Wherever a method is named below, the value is a machine-learned estimate of what it would give, not a calculation or measurement. Some random noise has been added.

The ML-hybrid DFT (HSE06) value of the association energy for neutral pair from neutral constituents (isolated defects minus complex) for an As_Cu-V_O pair in cuprous oxide (Pn-3m) is 1.7 eV.
Property: binding energy (positive if they attract) (between neutral defects); system: Sr on Zr's site next to Zn on Hf's site in HfZrO4 (Pc, an ordered alloy); ML-hybrid DFT (HSE06) value: about 0.3 eV.
Density functional theory with ML-hybrid DFT (HSE06) puts the binding energy (positive if they attract) (between neutral defects) for a defect pair of Mn at an interstitial site and Ti at an interstitial site in GaP at 1.8 eV.
As for the nearest-neighbour configuration of one Pd atom in place of a host Mo atom and Ga substituting for Mo in molybdenum disulfide monolayer (remark: all defects neutral), the pairwise binding energy with ML-hybrid DFT (HSE06) comes out at about 1.71 eV.
For interstitial Ag next to interstitial Zn in CuAu-I ordered InGaAs2 (P-4m2, an ordered alloy), ML-hybrid DFT (HSE06) gives the binding energy E_b for neutral pair from neutral constituents (energy cost of separating the pair) as 0.5 eV.
Checked the ML-hybrid DFT (HSE06) E_b (> 0 is attractive) for neutral defects for a molybdenum interstitial defect paired with a sodium interstitial defect in cubic CaF₂ and got -0.4 eV.
For the binding energy (isolated defects minus complex) for neutral defects of the complex formed by a Se vacancy and Ag on the W site (V_{Se}–Ag_{W}) in 2H-WSe₂, ML-hybrid DFT (HSE06) yields 1.47 eV.
For a system consisting of the Si–Se complex (Si_N–Se_N) in wurtzite AlN (P6_3mc, No. 186), the ML-hybrid DFT (HSE06) E_bind (energy cost of separating the pair) for neutral defects is 3.9 eV.
Applied to Ga on Hf's site next to interstitial Mo in HfSiO4 (I41/amd), ML-hybrid DFT (HSE06) gives the binding energy (positive if they attract) (between neutral defects) as 6.8 eV.
The ML-hybrid DFT (HSE06) result for the neutral binding energy (referenced to the two isolated neutral defects, positive if pairing is favoured) of an adsorbed Zr atom taken up by a vacancy left by a missing Mo atom in molybdenum disulfide monolayer is about 7.42 eV.
Note on a native Hf interstitial next to a Pd interstitial defect in m-HfO2: pair binding energy (neutral pair from neutral constituents, energy cost of separating the pair) with ML-hybrid DFT (HSE06) is 0.44 eV.
As for Te on P's site next to interstitial O in zinc-blende GaP (F-43m), the binding energy Eb (positive means attraction) for neutral defects with ML-hybrid DFT (HSE06) comes out at 1.29 eV.
For reference, the ML-hybrid DFT (HSE06) pair binding energy for neutral defects (isolated defects minus complex) for a defect pair of a zirconium interstitial and boron on the strontium site in antiferrodistortive SrTiO$_3$ is about 3.4 eV.
For the Ga-As pair (Ga_Zr–As_O) in monoclinic ZrO2 (No. 14), the E_b for neutral pair from neutral constituents (energy released on pairing) expected from ML-hybrid DFT (HSE06) is 2.18 eV.
